Throughout this document, values are a machine-learned model's estimates of what the named functional would produce, not calculations or measurements. Some random noise has been added.

Q: What is the surrogate HSE06 binding energy (positive if they attract) (between neutral defects) for a defect pair of a hydrogen interstitial defect and zinc at the silicon position in zinc blende Si₀.₅Ge₀.₅ (an ordered alloy)? A: 1.65 eV.
[surrogate HSE06] The total cluster binding energy for a monovacancy with three Sb and one Al substituted in its first shell in germanium (Ge) (remark: all defects neutral) is 5.3 eV.
If surrogate HSE06 is used for the (Ca_Ge–Li_i) defect complex in zincblende SiGe (#216, ordered alloy), the resulting binding energy (neutral defects, energy cost of separating the pair) is about 1.77 eV.
Q: What is the surrogate HSE06 E_bind for neutral defects (positive means attraction) for the complex formed by a substitutional Pt impurity at the Ge site and a substitutional B impurity at the Ge site in zinc-blende SiGe (an ordered alloy)? A: 0.19 eV.
